Machine-learning estimates, not calculations

fcc Cu(110) on rhombohedral ScCl3(0001) | ML-predicted r2SCAN+rVV10 (remark: this method failed a lab check: work of separation) | ideal work of separation 0.38 J/m²
orthorhombic Bi2GeO5(100) on monoclinic HfSe3(001) | ML-predicted r2SCAN+rVV10 | ideal work of separation 0.26 J/m²
I4/mmm In(001) on R-3m PtCoO2(11-20) | ML-predicted r2SCAN+rVV10 | ideal work of separation 2.11 J/m²
cubic Si(110) on orthorhombic LaCrO3(001) | ML-predicted r2SCAN+rVV10 | ideal work of separation 2.26 J/m²
γ′-Cu3Al(001) on tetragonal CoSn2(100) | ML-predicted r2SCAN+rVV10 | ideal work of separation 2.08 J/m²
tetragonal Ni2B(101) on orthorhombic Ca2SiO4(100) | ML-predicted r2SCAN+rVV10 (remark: this method failed a lab check: work of separation) | ideal work of separation 1.37 J/m²
hexagonal TaSi2(10-10) on cubic Rb2O(110) | ML-predicted r2SCAN+rVV10 (remark: this method failed a lab check: work of separation) | ideal work of separation 2.54 J/m²
I4/mmm VNi3(101) on R-3m PdCoO2(01-12) | ML-predicted r2SCAN+rVV10 | ideal work of separation 3.86 J/m²